crystal & symmetry & case & theory & remark & result \\
\hline
BaSb$_{2}$Te$_{4}$ & Fdd2 & - & ML-r²SCAN+rVV10 & without LO-TO splitting & highest phonon wavenumber at q = 0 (without LO–TO splitting) 168 1/cm \\
potassium tantalum telluride K$_{3}$TaTe$_{4}$ & P-43m & (100) surface, from the bulk band edges & ML-hybrid DFT (HSE06) & - & IP 4.80 eV \\
film of Al(111) on FeB-structured TiSi(001) & - & - & ML-r²SCAN+rVV10 & this method failed a lab check & interface separation energy 2.29 J/m^2 \\
Bi4SeO5 & C2/m & (001) surface, from the bulk band edges & ML-r²SCAN+rVV10 & - & IP 5.17 eV \\
titanium tungsten arsenide TiWAs$_{4}$ & Cm & (001) surface & ML-DFT (r2SCAN) & - & workfunction 5.04 eV \\
chromium tantalum oxide CrTa$_{2}$O$_{3}$ & P4/mmm & (100) surface & ML-RPBE & - & RPBE-calculated hydrogen adsorption energy ΔE_H* -0.50 eV \\
Im-3m V(110) on P63mc CdSe(10-10) & - & - & ML-r²SCAN+rVV10 with HSE06 band edges & this method failed a lab check & electron injection barrier -0.17 eV \\
CaVO3Br & Pnma & - & ML-DFT (r2SCAN) & - & m$_{e}$* 4.7 m0 \\
Pb$_{3}$Ga$_{3}$Ge$_{2}$AsO$_{14}$ & P321 & Pb diffusion via vacancies, ion charge: 2, path: the easiest & ML-r²SCAN on a learned potential's paths & - & migration energy 1.71 eV \\
thallium lead iodide Tl$_{6}$PbI$_{8}$ & P3$_{2}$ & - & ML-r²SCAN+rVV10 & - & m$_{h}$* 0.90 m0 \\
Tl$_{2}$GeSe$_{4}$ (100) & Pnma & - & ML-DFT (r2SCAN) & - & IP 5.30 eV \\
potassium lead yttrium bromide KPbYBr$_{6}$ & P-31c & - & ML-r²SCAN+rVV10 & - & m$_{h}$* 7.0 m0 \\